{"formula": "nickel ferrite (NiFe2O4)", "sg": "P-1", "case": "(110)-oriented surface", "xc": "ML-r2SCAN+U", "E_surf [J m-2]": 1.3}
{"formula": "Pm-3m TmIn3(100) on I-42d AgAlS2(101)", "xc": "ML-r2SCAN+rVV10 with HSE06 band edges", "remark": "this method failed a lab check; 4f levels left out", "Schottky barrier height for electrons [eV]": 1.1}
{"formula": "YCuTe2 (yttrium copper telluride)", "sg": "P3m1", "case": "substitutional As on the Te site (AsTe), in the growth that favours it most", "xc": "ML-r2SCAN+rVV10 with HSE06 band edges", "remark": "further charges may be stable", "E_form (EF at midgap) [eV]": 0.3}
{"formula": "junction between SrSnO3 and YInO3 (substrate: YInO3(001))", "xc": "an ML model of a dielectric-dependent hybrid with spin–orbit coupling", "remark": "this method failed a lab check", "CBO (YInO3 − SrSnO3) [eV]": 1.3}